Ti4MgB6 (space group Cmmm) | ML-r2SCAN | ρ(300 K) 18.3 μΩ cm
InZnPt2 (space group P4/mmm) | ML-r2SCAN | ρ(300 K) 7.2 μΩ cm
Ba3Sr3Au10 (space group Pm) | ML-r2SCAN | ρ(300 K) 33.8 μΩ cm
BaSnAu4 (space group F-43m) | ML-r2SCAN | ρ(300 K) 76 μΩ cm
CoPt2Ge (space group Fdd2) | ML-r2SCAN | ρ(300 K) 53 μΩ cm
ZnPtIrV (space group P4mm) | ML-r2SCAN | ρ(300 K) 15.6 μΩ cm
Pt2Mo (space group Immm) | ML-PBEsol + SOC | ρ(300 K) 16.3 μΩ cm
Ga3PdCa2 (space group P6/mmm) | ML-PBEsol + SOC | ρ(300 K) 22.4 μΩ cm
Rh2Ti (space group Fd-3m) | ML-r2SCAN | ρ(300 K) 40.0 μΩ cm
Ta4C2PS (space group P-6m2) | ML-PBEsol + SOC | ρ(300 K) 23.1 μΩ cm
CaAuBi (space group P63/mmc) | ML-r2SCAN | ρ(300 K) 64 μΩ cm
CoInGe (space group P4/nmm) | ML-PBEsol | ρ(300 K) 25.1 μΩ cm
MgRu2Pt3 (space group P4mm) | ML-r2SCAN | ρ(300 K) 15.8 μΩ cm
IrNi2Sr2 (space group Immm) | ML-r2SCAN | ρ(300 K) 19.1 μΩ cm
AlFe6VZr4 (space group Cmmm) | ML-r2SCAN | ρ(300 K) 53 μΩ cm
NbVSi2Mo (space group P-3m1) | ML-r2SCAN | ρ(300 K) 36.8 μΩ cm
WHf3 (space group Immm) | ML-r2SCAN | ρ(300 K) 40.4 μΩ cm
Ni3PtB4 (space group P4/mmm) | ML-r2SCAN | ρ(300 K) 17.4 μΩ cm
V3Ge2 (space group P4/mbm) | ML-r2SCAN | ρ(300 K) 103 μΩ cm
TaY3 (space group Pm-3m) | ML-r2SCAN | ρ(300 K) 103 μΩ cm
NbInSb2Te5Rh2 (space group Pn-3) | ML-r2SCAN | ρ(300 K) 121 μΩ cm
Sc7La (space group Fm-3m) | ML-r2SCAN | ρ(300 K) 105 μΩ cm
Sn3Au2Sr2 (space group P2/m) | ML-r2SCAN | ρ(300 K) 39.1 μΩ cm
La7Ta4MoN12 (space group C2/c) | ML-r2SCAN | ρ(300 K) 123 μΩ cm